Output of a DFT surrogate for materials that may not exist

When La2N (P4/mmm) is calculated with ML-DFT (r2SCAN), the abs. cross section per particle volume (small sphere in water, 400–700 nm) is 34 μm²/μm³.

We ran ML-DFT (r2SCAN) on TlYNbO$_{2}$ (P2$_{1}$/c) and found that its stiffness matrix element C$_{13}$ is 62 GPa.